Machine-learning estimates, not calculations

With surrogate r2SCAN+rVV10, we obtain for cubic Cs (110)/monoclinic CuAl (11-2) a work of separation of 0.9 J/m².
Calculations on I4/mcm Zr2Ni(211) on P63/mmc ZrNi3(10-11) with surrogate r2SCAN+rVV10 yield a work of separation of 4.6 J/m².
With surrogate r2SCAN+rVV10, we obtain for cubic NdMg2 (111)/cubic MgAu (111) a work of separation of 2.2 J/m².
Calculations on P63/mmc Ti(10-10) on P63/mmc Sc2O2S(0001) with surrogate r2SCAN+rVV10 (remark: this method failed a lab check: work of separation) yield a work of separation of 2 J/m².
With surrogate r2SCAN+rVV10, we obtain for P4/mmm MnPd(110) on F-43m AlAs(110) (remark: this method failed a lab check: work of separation) a work of separation of 1.9 J/m².
Calculations on CoAl (110) on an Al2SiO5 (101) substrate with surrogate r2SCAN+rVV10 (remark: this method failed a lab check: a work of adhesion's change between two substrates) yield a work of separation of 1 J/m².
Calculations on cubic PdAs2 (100)/cubic Cu3Au (100) with surrogate r2SCAN+rVV10 yield a work of separation of 2.5 J/m².
Calculations on hexagonal Mg (10-10)/cubic Fe4N (100) with surrogate r2SCAN+rVV10 yield a work of separation of 2.3 J/m².
Calculations on CuPd (110) on an Y2SiO5 (−111) substrate with surrogate r2SCAN+rVV10 (remark: this method failed a lab check: a work of adhesion's change between two substrates) yield a work of separation of 1.1 J/m².
Calculations on orthorhombic Hf3AlN (001)/hexagonal PtSn (10-10) with surrogate r2SCAN+rVV10 yield a work of separation of 2.8 J/m².
Calculations on cubic TiRu (100)/hexagonal Na3Sb (10-10) with surrogate r2SCAN+rVV10 (remark: this method failed a lab check: work of separation) yield a work of separation of 1.3 J/m².
With surrogate r2SCAN+rVV10, we obtain for hexagonal Ti (0001)/orthorhombic PbCl2 (100) (remark: this method failed a lab check: work of separation) a work of separation of 2.2 J/m².
Calculations on Ce (001) on a polar orthorhombic hafnia-structured HfO2 (100) substrate with surrogate r2SCAN+rVV10 (remark: this method failed a lab check: a work of adhesion's change between two substrates) yield a work of separation of 1.9 J/m².
Calculations on I4/mmm Ca4Bi2O(001) on Pnma Sn2S3(001) with surrogate r2SCAN+rVV10 yield a work of separation of 0.5 J/m².
Calculations on tetragonal Sn (110)/rhombohedral RbLuSe2 (10-14) with surrogate r2SCAN+rVV10 (remark: this method failed a lab check: work of separation) yield a work of separation of 0.4 J/m².
With surrogate r2SCAN+rVV10, we obtain for Cmcm TaB(111) on P-6m2 WC(10-10) a work of separation of 4.8 J/m².